# Output of a DFT surrogate for possibly hypothetical materials (not simulated directly)

Sc₃HfO (space group P4̄m2, no. 115)
functional: ML-r²SCAN
remark: without LO-TO splitting
highest-frequency Γ mode without LO–TO splitting: 398 cm^-1

Nb₄Ni₃Te₁₃OsPd₃ (space group C2/m, no. 12)
functional: ML-r²SCAN
remark: without LO-TO splitting
highest-frequency Γ mode without LO–TO splitting: 264 cm^-1

TaNiB (space group Cmcm, no. 63)
functional: ML-r²SCAN
remark: without LO-TO splitting
highest-frequency Γ mode without LO–TO splitting: 712 cm^-1

CaAl₂HfO₆ (space group Cm, no. 8)
functional: ML-r²SCAN
remark: without LO-TO splitting
highest-frequency Γ mode without LO–TO splitting: 814 cm^-1

sodium yttrium sulfate (NaY(SO₄)₂) (space group C2/c, no. 15)
functional: ML-PBEsol+U
remark: without LO-TO splitting
highest-frequency Γ mode without LO–TO splitting: 1235 cm^-1

Y₂ZrGeTe₆Mo₉S₂₁ (space group P1, no. 1)
functional: ML-r2SCAN+rVV10
remark: without LO-TO splitting
highest-frequency Γ mode without LO–TO splitting: 447 cm^-1

SrMgW2O8 (space group C2)
functional: ML-r²SCAN
remark: without LO-TO splitting
highest-frequency Γ mode without LO–TO splitting: 937 cm^-1

MgCa₂S₃ (space group Cmc2₁, no. 36)
functional: ML-HSE06
remark: without LO-TO splitting
highest-frequency Γ mode without LO–TO splitting: 356 cm^-1